Output of a DFT surrogate for real and hypothetical materials

Crystal & Space group & Case & Functional & E$_{vac}$ − E$_{VBM}$ [eV] \\
\hline
Sr$_{2}$Ge$_{2}$S$_{5}$ & Pnma, #62 & (101) face & ML-r²SCAN+rVV10 & 4.83 \\
Ag$_{3}$AlS$_{3}$ & P2$_{1}$/c, #14 & (100) face & ML-r2SCAN & 5.73 \\
NaBi$_{3}$S$_{5}$ & C2/c, #15 & (101) face & ML-r2SCAN & 5.27 \\
Cs$_{2}$CdO(O$_{2}$) & Cc, #9 & (010) face & ML-r²SCAN+rVV10 & 2.89 \\
barium manganese trioxide & P-1, #2 & (011) face & ML-r2SCAN & 3.87 \\
aluminium orthoborate & Pna2$_{1}$, #33 & (100) face & ML-r2SCAN & 7.49 \\
NiPdS$_{4}$ & C2/c, #15 & (100) face & ML-r²SCAN+rVV10 & 5.45 \\
Ra$_{2}$AlO$_{3}$F & P4/nmm, #129 & (001) face & ML-r2SCAN & 2.88 \\
SbGa$_{2}$Se$_{4}$ & P4/nnc, #126 & (100) face & ML-r2SCAN & 6.12 \\
KLuP2O7 & P21/c & (010) surface & ML-r²SCAN+U & 6.58 \\
disodium tetrachloropalladate & P4/ncc, #130 & (001) face & ML-r²SCAN+rVV10 & 6.20 \\
NaSn$_{2}$Br$_{5}$ & C2, #5 & (10-1) face & ML-r²SCAN+rVV10 & 6.23 \\